Output of a DFT surrogate for materials that may not exist:

When Al12Mg7Sr2 in P-6 is calculated with ML-r2SCAN, the energy of formation is -0.09 eV/atom.